Surrogate-model predictions

Formula  Method  Remark  Result
Immm V3B4(001) on Pbcn V2C(111)  ML-predicted r²SCAN+rVV10  -  work of separation (WoS) 5.02 J/m^2
Fm3̄m Al(100) with a P2₁/c MoO₂(010) overlayer  ML-predicted r²SCAN+rVV10  -  work of separation (WoS) 2.51 J/m^2
P3̄m1 BaMg₂As₂(0001) with a P6₃/mmc WSe₂(0001) overlayer  ML-predicted r²SCAN+rVV10  -  work of separation (WoS) 0.41 J/m^2
P63mc BeO(0001)B on F-43m InSb(111)A  ML-predicted r²SCAN+rVV10  -  work of separation (WoS) 0.74 J/m^2
Mg(0001)/OsB₂(210) (ruthenium diboride type)  ML-predicted r²SCAN+rVV10  this method has passed no lab check, and failed one on pairs that react  interfacial cleavage energy 2.43 J/m^2
Pm3̄m TiTc(111) with a Pm3̄m VRh₃(110) overlayer  ML-predicted r²SCAN+rVV10  -  work of separation (WoS) 5.59 J/m^2
Cmcm Al₂TiO₅(010) with a Pm3̄m LaMg(110) overlayer  ML-predicted r²SCAN+rVV10  this method failed a lab check: work of separation  work of separation (WoS) 1.55 J/m^2
P63mc AlN(10-10) on R-3c IrF3(10-11)  ML-predicted r²SCAN+rVV10  -  work of separation (WoS) 2.23 J/m^2
Pmmn TaNi3(010) on R-3m NaHF2(11-20)  ML-predicted r²SCAN+rVV10  this method failed a lab check: work of separation  work of separation (WoS) 1.01 J/m^2
P6₃/mmc Co(0001) with a Cmcm ScSi(111) overlayer  ML-predicted r²SCAN+rVV10  -  work of separation (WoS) 3.39 J/m^2
Pnma PdGe(111) with a Pmmn CuTe(001) overlayer  ML-predicted r²SCAN+rVV10  -  work of separation (WoS) 0.94 J/m^2
Fm3̄m NaH(100) with a Fm3̄m Pb(111) overlayer  ML-predicted r²SCAN+rVV10  this method failed a lab check: work of separation  work of separation (WoS) 0.36 J/m^2
Fm-3m K2Te(111) on R3m InSe(0001)  ML-predicted r²SCAN+rVV10  -  work of separation (WoS) 0.16 J/m^2
Pm3̄m PaIr₃(110) with a Fd3̄m TiW(111) [bcc (111)] overlayer  ML-predicted r²SCAN+rVV10  -  work of separation (WoS) 6.34 J/m^2
P2/c MgWO₄(010) with a P4mm BaTiO₃(110) overlayer  ML-predicted r²SCAN+rVV10  -  work of separation (WoS) 0.85 J/m^2
P3̄m1 CaMg₂As₂(0001) with a R3̄m B(101̄1) overlayer  ML-predicted r²SCAN+rVV10  -  work of separation (WoS) 1.61 J/m^2